Approximate values from a learned model for materials that may not exist

ML-DFT (r2SCAN) run on AlIn2Ti2 (space group Cmc21, No. 36) finished: imaginary part of the interband dielectric function at 0.75 eV = 43.8